Machine-learning estimates, not calculations

Calculations on Pnma GdScO3(100) on P4mm BaTiO3(110) with surrogate r2SCAN+rVV10 yield an interface separation energy of 2.7 J/m2.

Calculations on P4/mmm BaNb4O6(100) on P-3m1 Nd2O2Se(01-11) with surrogate r2SCAN+rVV10 (remark: this method failed a lab check: work of separation) yield an interface separation energy of 1.6 J/m2.

With surrogate r2SCAN+rVV10, we obtain for P-62m Pd2Si(11-21) on F-43m GaSb(110) (remark: this method failed a lab check: work of separation) an interface separation energy of 1.3 J/m2.

With surrogate r2SCAN+rVV10, we obtain for Pm-3m NbRh3(110) on I4/m Zr5Te4(100) an interface separation energy of 2.5 J/m2.

Calculations on Pnma MoO3(100) on Pnma BaCu2S2(001) with surrogate r2SCAN+rVV10 yield an interface separation energy of 0.7 J/m2.

Calculations on Mo3B2(100) grown on Sr4P2O(001) with surrogate r2SCAN+rVV10 (remark: this method failed a lab check: work of separation) yield an interface separation energy of 2.2 J/m2.

With surrogate r2SCAN+rVV10, we obtain for CoB(110) grown on TaMoN(001) an interface separation energy of 2.4 J/m2.

Calculations on C2/m Nb6C5(021) on Im-3m V(100) with surrogate r2SCAN+rVV10 yield an interface separation energy of 4.3 J/m2.

With surrogate r2SCAN+rVV10, we obtain for P63/mmc VP(10-10) on Cmcm SnSe(010) (remark: this method failed a lab check: work of separation) an interface separation energy of 0.5 J/m2.

With surrogate r2SCAN+rVV10, we obtain for Pt2Si(101) grown on RhTe(10-11) an interface separation energy of 2.4 J/m2.

With surrogate r2SCAN+rVV10, we obtain for hexagonal C(0001) grown on AlB2(10-11) an interface separation energy of 0.4 J/m2.

Calculations on Li(110) grown on V2B3(010) with surrogate r2SCAN+rVV10 yield an interface separation energy of 2.5 J/m2.

With surrogate r2SCAN+rVV10, we obtain for PdAs2(100) grown on Ta2B(001) an interface separation energy of 3.8 J/m2.

With surrogate r2SCAN+rVV10, we obtain for Cd(0001) grown on TaGe2(0001) an interface separation energy of 1.6 J/m2.

Calculations on P6/mmm YSi2(10-10) on Fm-3m NaBr(110) with surrogate r2SCAN+rVV10 (remark: this method failed a lab check: work of separation) yield an interface separation energy of 0.4 J/m2.

Calculations on Mo5Si3(110) grown on Ti3Al(10-10) with surrogate r2SCAN+rVV10 yield an interface separation energy of 4.3 J/m2.

Calculations on P63mc Ru7B3(0001) on I41/amd YVO4(100) with surrogate r2SCAN+rVV10 (remark: this method failed a lab check: work of separation) yield an interface separation energy of 1.4 J/m2.

Calculations on NbIr3(110) grown on Li2Te(111) with surrogate r2SCAN+rVV10 (remark: this method failed a lab check: work of separation) yield an interface separation energy of 2.1 J/m2.

With surrogate r2SCAN+rVV10, we obtain for Hf2Te(001) grown on MgSe(100) (remark: this method failed a lab check: work of separation) an interface separation energy of 0.8 J/m2.

With surrogate r2SCAN+rVV10, we obtain for NiB(010) grown on rhombohedral GeTe(11-20) (remark: this method failed a lab check: work of separation) an interface separation energy of 1.3 J/m2.

With surrogate r2SCAN+rVV10, we obtain for Bi(01-12) grown on HfB2(10-11) an interface separation energy of 1.8 J/m2.

Calculations on Sr2NI(10-14) grown on CuBSe2(110) with surrogate r2SCAN+rVV10 yield an interface separation energy of 0.5 J/m2.

With surrogate r2SCAN+rVV10, we obtain for AlAs(100) grown on BaTe(100) an interface separation energy of 0.7 J/m2.

Calculations on NiB(110) grown on Ni3Sn4(20-1) with surrogate r2SCAN+rVV10 yield an interface separation energy of 2.6 J/m2.